Estimated by a model fitted to DFT

Q: What does ML-estimated HSE06 give for the Cl_O-S_O complex in alpha-quartz GeO2 [P3121]?
A: The binding energy (positive if they attract) (Cl_O(+1) + S_O(+1) → Cl_O–S_O(+2)) is -0.3 eV.

Task: estimate the estimated HSE06 result for Ni occupying one Sr site directly beside C occupying one O site in tetragonal SrTiO3.
Answer: fixed-charge binding energy for C_O(0) + Ni_Sr(0) → C_O–Ni_Sr(0) 1.26 eV

Task: estimate the ML-HSE06 result for the nearest-neighbour configuration of a single Cu interstitial and the Cr interstitial in α-quartz SiO2.
Answer: complex binding energy with E_F at the valence band's top -2.42 eV

Q: What does estimated HSE06 give for the first-neighbour pair formed by the S-on-O substitution and W substituting for Hf in ferroelectric orthorhombic HfO2?
A: The binding energy of the +4 complex is -0.12 eV.

Q: What does ML-HSE06 give for the nearest-neighbour pair of W substituting for Ga and C on the O sublattice in monoclinic Ga2O3?
A: The binding energy for C_O(+2) + W_Ga(+1) → C_O–W_Ga(+3) is 0.34 eV.

Q: What does ML-estimated HSE06 give for Be on the Ga sublattice directly beside O at an interstitial site in wurtzite GaN?
A: The neutral binding energy is 1.43 eV.

Task: estimate the estimated HSE06 result for a C atom occupying an O site next to substitutional Na on the Zr sublattice in monoclinic ZrO2.
Answer: binding energy associated with C_O(0) + Na_Zr(-3) → C_O–Na_Zr(-3) 0.45 eV

Q: What does ML-HSE06 give for substitutional Zr on the Ga sublattice beside a Si_As substitution in zinc-blende GaAs [F-43m]?
A: The binding energy (positive if they attract) (Fermi level at the valence band's top) is 0.4 eV.

Task: estimate the surrogate HSE06 result for P on Al's site next to interstitial Ni in alpha-Al2O3.
Answer: complex binding energy for total charge -2 2.01 eV

Q: What does ML-HSE06 give for a single Lu atom replacing Al in the first coordination shell of Ti at a site normally held by Al in wurtzite AlN?
A: The binding energy (positive if they attract) (between neutral defects) is 0.15 eV.

Q: What does surrogate HSE06 give for an extra, interstitial Mn atom beside a H atom at an interstitial site in diamond cubic Si [Fd-3m]?
A: The fixed-charge binding energy (q = 0) is 1.9 eV.

Task: estimate the surrogate HSE06 result for a Cr interstitial beside Fe on the In site in bixbyite In2O3.
Answer: energy gain upon Fe_In(0) + Cr_i(+3) → Fe_In–Cr_i(+3) 0.48 eV

Q: What does ML-predicted HSE06 give for a nearest-neighbor pair of antimony on the silicon site and palladium replacing a silicon atom in 4H-SiC?
A: The binding energy of the complex formed via Pd_Si(-1) + Sb_Si(+1) → Pd_Si–Sb_Si(0) is 0.38 eV.

Q: What does ML-predicted HSE06 give for Si in place of one B atom next to a F_i interstitial in cubic BN?
A: The defect-pair binding energy for Si_B(+1) + F_i(+1) → Si_B–F_i(+2) is -0.55 eV.

Task: estimate the estimated HSE06 result for the O_N substitutional defect directly beside Mg at a site normally held by Si in orthorhombic Si2N2O.
Answer: binding energy when E_F lies at mid-gap 3.07 eV

Q: What does ML-HSE06 give for substitutional Zn on the Ga sublattice beside Te at an As site in In0.5Ga0.5As, with In and Ga in alternate (001) planes (the real alloy is mostly random)?
A: The binding energy, neutral complex from neutral partners is 1.07 eV.

Task: estimate the ML-HSE06 result for interstitial Cl next to interstitial F in anatase TiO2.
Answer: binding energy of the pair in charge state +2 0.34 eV

Q: What does ML-HSE06 give for the F_O-Be_i complex in MgO [Fm-3m]?
A: The energy lowering upon pairing, F_O(+1) + Be_i(0) → F_O–Be_i(+1) is 0.68 eV.

Q: What does estimated HSE06 give for a complex of a N_Ge substitution and a Ge vacancy in SiGe, ordered as zinc blende (the real alloy is random)?
A: The pair binding energy (N_Ge(0) + v_Ge(0) → N_Ge–v_Ge(0)) is 0.99 eV.

Q: What does ML-predicted HSE06 give for C on In's site next to Se on P's site in zinc-blende InP [F-43m]?
A: The binding energy of the +2 complex is -0.17 eV.

Q: What does estimated HSE06 give for the W-on-Hf substitution next to the Sr-on-Hf substitution in Hf0.5Zr0.5O2 in hafnia's polar orthorhombic form, with Hf and Zr in alternate (001) planes?
A: The defect-pair binding energy for Sr_Hf(-2) + W_Hf(0) → Sr_Hf–W_Hf(-2) is 0.12 eV.

Q: What does surrogate HSE06 give for C on O's site next to Hf on Zr's site in zircon-type ZrSiO4?
A: The binding energy (positive if they attract) (between neutral defects) is 0.14 eV.

Task: estimate the ML-HSE06 result for the In_Cd-Si_Cd pair in zinc-blende CdTe.
Answer: complex binding energy with E_F at the valence band's top -0.44 eV

Task: estimate the surrogate HSE06 result for an extra N atom between lattice sites paired with the Lu_Si substitutional defect at nearest-neighbour distance in β-Si3N4.
Answer: association energy for Lu_Si(0) + N_i(+1) → Lu_Si–N_i(+1) 1.41 eV